These calculated values have been blurred a little, so none is exact.

For reference, the approximate HSE06 segregation energy (from the interior of GaAs) for substitutional B on the Al or Ga site at the Al0.25Ga0.75As/GaAs(001) heterointerface (1.56 x 10^14 cm^-2) is -0.01 eV.
[approximate HSE06] The binding energy (positive if they attract) (between neutral defects) for the Zn_Ga-H_i complex in GaSb-I is 0.7 eV.
Approximate r²SCAN (VASP, unrelaxed, k points: 4) shift of the electron barrier for Ga_Si at the a-Ti0.33(Si,Ge)0.67/Si0.5Ge0.5 contact (sample 2, plane 4, site 1, neighbours: 1 Ge, 3 Si): 0.56 eV.
According to approximate r²SCAN, the migration barrier (within the (0 0 1) plane) for Ge_i diffusion in trigonal La2O3 (P-3m1, #164, hexagonal, q=0) (remark: The lowest form's or the saddle's largest moves, in the smaller cell and then in HSE06, add up to over 0.8 Å, so HSE06's value is less sure) equals 1.6 eV.
Our approximate HSE06 estimate of the migration barrier (in all three dimensions) for diffusion of Si-site Se via Si vacancies in cubic CSi (F-43m, #216, 3C, q=0, unpaired electrons: 2) (remark: In r2SCAN the search met a form with two or more host atoms on other elements' sites, 1.6 eV under the path's top) is about 5.66 eV.
Modelling the O_F-Va_Ca complex in fluorite CaF2 (remark: O_F–v_Ca(+1) can rearrange into a lower defect; the host may rearrange around O_F–v_Ca(+1); O_F–v_Ca can rearrange into a lower defect) with approximate PBE0, one finds that the transition level above valence band (+2/+1) is about 1.09 eV.
Approximate r²SCAN predicts the transition level above valence band (-1/-2) for the Mg_Al-Zr_Al complex in w-AlN (remark: at or just beyond a band edge in HSE06) to be 5.08 eV.
The entry for Al on Si's site next to Mg on Si's site in beta-Si3N4 (P63/m) records the approximate HSE06 transition level above valence band (-1/-2) as 0.91 eV.
If you need the shift of the electron barrier for the indium atom replacing silicon at film site 22, with 8 titanium and 2 silicon neighbours, in wide sample 4 of an amorphous Ti0.50Si0.50 contact to silicon, approximate HSE06+SOC gives about 0.01 eV.
Estimated electron barrier for AgZn on Si(001) (remark: this method failed its lab check) (approximate r²SCAN with HSE06 band edges): about 0.78 eV.
Our approximate HSE06 estimate of the binding energy (positive if they attract) (between neutral defects) for the Sn_Ga-Te_As complex in zinc blende AsGa (F-43m, #216) is about -0.05 eV.
Turning to the F_O-Zr_Sc complex in C-type O3Sc2, the approximate r²SCAN lowest energy found relative to the nearest pair (charge +2, 4.17 Å apart) amounts to -0.37 eV.
In approximate HSE06+SOC, the segregation energy from the bulk associated with a-Ti0.50Si0.50/Si (contact sample 3, dopant: As_Si, plane 5, site 1, NN: 4 Si) is -0.19 eV.
Entry for Pd_i diffusion in trigonal GeO2 (P3_121, #152, α-quartz, q=+2): approximate r²SCAN migration barrier (along [0 0 1]) = about 1.0 eV.
The predicted segregation energy (from the interior of Ge) for interstitial Li at the Ge/Si(110) interface (0.8 x 10^14 cm^-2), using approximate r²SCAN, is about -0.02 eV.
Approximate HSE06 predicts the transition level below conduction band (-1/-2) for a vacancy of Si next to interstitial F in 4H-SiC (P63mc) (remark: v_Si–F_i can rearrange into a lower defect) to be about 0.85 eV.
